{"formula": "Ba3InAs3", "sg": "Pnma", "xc": "ML-r²SCAN", "bulk elastic modulus [GPa]": 34}
{"formula": "amorphous Ag15Ge59Te26 (at.%)", "xc": "ML-r2SCAN+rVV10", "remark": "a learned potential made the glass", "formation energy relative to the pure elements [eV per atom]": 0.1}
{"formula": "CaCd(AsO4)(OH)", "sg": "No. 15", "xc": "ML-HSE06", "predicted Eg [eV]": 4.4}
{"formula": "calcium zirconium titanium nitride Ca7ZrTi8N16", "sg": "No. 6", "case": "neutral N vacancy, N-rich", "xc": "ML-r²SCAN", "formation energy [eV]": 3.3}
{"formula": "amorphous Zr16Te58S26 (at.%)", "xc": "ML-r2SCAN with HSE06's shift", "remark": "a learned potential made the glass; this method failed a lab check", "predicted Tauc gap [eV]": 0.8}
{"formula": "ScMnAl2Sn2Te9", "sg": "No. 1", "xc": "ML-r2SCAN+rVV10", "shear modulus of elasticity [GPa]": 12}
{"formula": "strontium calcium platinum oxide Sr4Ca2Pt2O7", "sg": "No. 15", "case": "temperature: 300", "xc": "ML-r²SCAN", "directionally averaged lattice thermal conductivity κl at 300 K for a monoisotopic composition (Peierls–Boltzmann equation, r2SCAN) [W/m-K]": 3}
{"formula": "Ba0.5Sr0.5Zr0.25Sn0.75O3/LaIn0.5Sc0.5O3 heterostructure (substrate: Ba0.5Pb0.5TiO3(001))", "xc": "an ML model of a dielectric-dependent hybrid + spin-orbit coupling", "remark": "this method failed a lab check", "valence band offset ΔEv (positive if lower in LaSc0.5In0.5O3) [eV]": -0.7}
{"formula": "Zr3Ir on Si(110)", "xc": "ML-r²SCAN", "interfacial energy σ [J m⁻²]": -0.4}
{"formula": "strontium copper manganese oxide SrCuMn2O5", "sg": "No. 60", "xc": "ML-r2SCAN+U", "shear modulus of elasticity [GPa]": 62}
{"formula": "amorphous Cu72Zr28", "xc": "ML-r²SCAN", "remark": "a learned potential made the glass; the modulus is about 15% above a fully relaxed glass's", "Young's modulus [GPa]": 91}
{"formula": "In4As2Se3", "sg": "No. 8", "xc": "ML-HSE06", "predicted Eg [eV]": 1.0}
{"formula": "amorphous Al2O3–BaO–TiO2 (31.6 mol% Al2O3, 51.3 mol% BaO, 17.1 mol% TiO2)", "xc": "ML-r2SCAN with HSE06's shift", "remark": "a learned potential made the glass; this method failed a lab check", "predicted Tauc gap [eV]": 4.9}
{"formula": "In(001)/monolayer Bi2Te3", "xc": "ML-r2SCAN+rVV10 with HSE06 band edges", "remark": "this method failed a lab check", "φBn [eV]": -0.7}
{"formula": "β-In0.5Al0.5GaO3/β-Ga1.75Al0.25O3 heterostructure (substrate: β-Ga2O3(−201))", "xc": "an ML model of a dielectric-dependent hybrid + spin-orbit coupling", "remark": "this method failed a lab check", "conduction band offset ΔEc (positive if lower in β-Al0.5In0.5GaO3) [eV]": 0.1}
{"formula": "BaPtGeSi2", "sg": "No. 107", "xc": "ML-r²SCAN", "plasma frequency [eV]": 4.6}
{"formula": "Pd4Pt2Ni intermetallic", "sg": "No. 12", "xc": "ML-r²SCAN", "formation energy from the elements [eV per atom]": 0.0}
{"formula": "Sc4Cd2Bi2TeSe14", "sg": "C2/c", "xc": "ML-r2SCAN+rVV10", "hole eff. mass [m_0]": 1.1}
{"formula": "amorphous Si28Te32S40", "xc": "ML-r2SCAN+rVV10", "remark": "a learned potential made the glass", "Young's modulus [GPa]": 13}
{"formula": "sodium lithium bismuth iodide Na2LiBiI6", "sg": "No. 146", "xc": "ML-HSE06", "high-frequency relative permittivity": 4.4}
{"formula": "In0.125Al0.25Ga0.625Sb/AlAs0.375Sb0.625 on GaSb(001)", "xc": "ML-HSE06 + spin-orbit coupling", "remark": "this method failed a lab check", "valence band offset ΔEv (positive if lower in AlAs0.375Sb0.625) [eV]": 0.5}
{"formula": "Ca(110) contact on Ca2ZnN2(001)", "xc": "ML-r2SCAN+rVV10 with HSE06 band edges", "remark": "this method failed a lab check", "φBn [eV]": 0.3}
{"formula": "vanadium molybdenum silicide V3Mo2Si3", "sg": "No. 193", "case": "(10-10) face", "xc": "ML-r²SCAN", "surface energy γ [J m⁻²]": 2.4}
{"formula": "amorphous Si0.54Zr0.32B0.14O0.89N0.7", "xc": "ML-r²SCAN", "remark": "a learned potential made the glass", "static dielectric constant ε0": 11}
{"formula": "BiSc0.5Al0.5O3/Sr0.5Ca0.5Zr0.5Hf0.5O3 heterostructure (substrate: Ba0.5Ca0.5TiO3(001))", "xc": "an ML model of a dielectric-dependent hybrid + spin-orbit coupling", "remark": "this method failed a lab check", "valence band offset ΔEv (positive if lower in Sr0.5Ca0.5Zr0.5Hf0.5O3) [eV]": 1.2}
{"formula": "cesium tantalum sulfide Cs4Ta2S11", "sg": "No. 2", "xc": "ML-r2SCAN+rVV10", "CBM effective mass [m_0]": 4}
{"formula": "Cu(Bi) alloy at 900 K", "xc": "ML-r²SCAN", "Gibbs free energy of grain boundary segregation [eV]": -1.0}
{"formula": "TiRhPdZn", "sg": "F-43m", "xc": "ML-r²SCAN", "shear modulus of elasticity [GPa]": 34}
{"formula": "Ni(001)/orthorhombic perovskite-structured YAlO3(010)", "xc": "ML-r2SCAN+rVV10 with HSE06 band edges", "φBn [eV]": 4.0}
{"formula": "potassium bismuth arsenide KBiAs", "sg": "No. 63", "xc": "ML-r2SCAN+rVV10", "bulk elastic modulus [GPa]": 24}
{"formula": "Zn2Ti4N3", "sg": "P-3m1", "xc": "ML-r²SCAN", "shear modulus of elasticity [GPa]": 96}
{"formula": "Lu2WO6(001) covered by Y2SiO5(10-1)", "xc": "ML-r2SCAN+rVV10 with HSE06 band edges", "valence band offset ΔEv (positive if lower in Lu2WO6) [eV]": 0.1}